Q: What does ML-r2SCAN give for Ca2Si3Te2O6 (Pca21)?
A: The lattice contribution to the thermal conductivity at 300 K (directional average, single isotope per element, r2SCAN + BTE) is 1.1 W/(m·K).

Q: What does ML-r2SCAN give for the neutral point defect Vac_{V} in RhPdZnV (P4mm) (under vanadium-rich conditions)?
A: The E_f is 2.0 eV.

Task: estimate the ML-r2SCAN result for PtCu2Ga (P-4m2).
Answer: plasma frequency 6.9 eV

Q: What does ML-r²SCAN+rVV10 give for the Ir(001)–Ti-terminated Ti2GaC(0001) interface (remark: this method failed a lab check)?
A: The interfacial work of separation is 6.6 J/m².

Q: What does ML-r2SCAN give for Zr3Rh2HfCo3 (P-62m)?
A: The modulus of elasticity in shear is 54 GPa.

Task: estimate the ML-r2SCAN result for SrCd2As2 (P2/m).
Answer: lattice contribution to the thermal conductivity at 300 K (directional average, single isotope per element, r2SCAN + BTE) 2.1 W/(m·K)

Q: What does ML-r2SCAN give for RbDyTe2 (R-3m) (at T = 300 K)?
A: The isotopically pure lattice thermal conductivity is 2.4 W/(m·K).

Q: What does ML-r²SCAN with hybrid band edges give for the a-Si0.8Ta0.2O1.28N0.55/1L WSe2 insulator-semiconductor interface (remark: a learned potential made the glass; this method failed a lab check)?
A: The conduction-edge offset (Si0.8Ta0.2O1.28N0.55 minus WSe2) is 1.0 eV.

Task: estimate the ML-r2SCAN result for Sc3YO6 (Cm).
Answer: ΔH_f -3.8 eV per atom

Q: What does ML-r2SCAN give for a Pt3Hf/a-HfSiO4 gate stack (remark: a learned potential made the glass)?
A: The work of adhesion W_ad for rigid separation is 1.2 J/m².

Task: estimate the ML-r²SCAN+U result for Tl3AsF6 (Fm-3m).
Answer: electron band mass 0.5 m_0

Task: estimate the ML-r²SCAN, quasi-harmonic to first order result for Li2BiSbS4 (Pmn21).
Answer: r²SCAN orientation-averaged coefficient of linear thermal expansion at 300 K 18 ppm/°C

Q: What does ML-r2SCAN give for the ScGa3/CdS(10-10) metal-semiconductor junction?
A: The energy per unit interface area is -0.5 J/m².

Task: estimate the ML-r2SCAN result for melt-quenched amorphous boron magnesium oxide (B0.6Mg0.4O1.3) (remark: a learned potential made the glass).
Answer: total dielectric constant (electronic + ionic) 6.3

Task: estimate the ML-r2SCAN result for Ce3Ti2P2N4 (P21) (at 300 K).
Answer: isotopically pure lattice thermal conductivity 5 W/(m·K)

Task: estimate the ML-r2SCAN result for a CdCu26O27(310) slab (F-43m).
Answer: ionisation energy 5.4 eV

Q: What does ML-r2SCAN give for a Sr8Cu8Ni3Ag(101) slab (I-4)?
A: The E_vac − E_F is 2.4 eV.

Q: What does ML-r2SCAN give for Sr8LaY7Se20 (P21) (at T = 300 K)?
A: The isotopically pure lattice thermal conductivity is 1.8 W/(m·K).

Task: estimate the ML-r²SCAN+rVV10 with HSE06 band edges result for C40 NbGe2(10-10) on an orthorhombic MgTe2O5(010) substrate (remark: this method failed a lab check).
Answer: Φ_Bn 1.5 eV

Q: What does ML-HSE06 give for Sr3ScRhO6 (R-3c)?
A: The predicted band gap is 4.2 eV.

Task: estimate the ML-HSE06 result for interstitial Cu in LiSr2CuP2 (P-6m2) (remark: further charges may be stable).
Answer: donor level (0/+1) above E_v 1.0 eV

Task: estimate the ML-r²SCAN+rVV10 result for 1L α-In2Se3 (octahedral In down) supported on Al(110).
Answer: work of adhesion W_adh for rigid separation 1.7 J/m²

Task: estimate the ML-HSE06 result for IrAuAs (P4/nmm).
Answer: predicted band gap 0.0 eV

Task: estimate the ML-r²SCAN+rVV10 result for dilute-limit Ir incorporation in Bi (R-3m).
Answer: ΔH_sol (elemental solute reference) 1.9 eV

Q: What does ML-r2SCAN give for melt-quenched amorphous zinc aluminum tungsten oxide (Zn0.55Al0.29W0.16O1.465) (remark: a learned potential made the glass)?
A: The total dielectric constant (electronic + ionic) is 12.

Q: What does ML-HSE06 give for a Sr2SiSe4(10-1) slab (P21/m) (from the bulk band edges)?
A: The ionisation energy is 4.7 eV.

Task: estimate the ML-r²SCAN+rVV10 result for a Ti5Zn3(10-12) slab (P63/mcm).
Answer: surface formation energy 2.1 J/m²

Q: What does ML-PBEsol give for Mg3In2Si3O12 (Pnma)?
A: The ΔH_f is -2.6 eV per atom.

Q: What does ML-r²SCAN+rVV10 give for melt-quenched amorphous Te-Se-As-P (15 at.% Se, 13 at.% As and 3 at.% P, balance Te) (remark: a learned potential made the glass)?
A: The density is 5.4 g/cm³.

Q: What does ML-G0W0 with spin-orbit coupling give for CoLaO3 (P21/m)?
A: The predicted band gap is 1.9 eV.

Task: estimate the ML-r²SCAN+D4 result for V2ScTe6 (Cm).
Answer: ΔH_f -0.7 eV per atom

Task: estimate the ML-r2SCAN result for the Ta5B6/AlN(000-1) metal-semiconductor junction.
Answer: energy per unit interface area 2.9 J/m²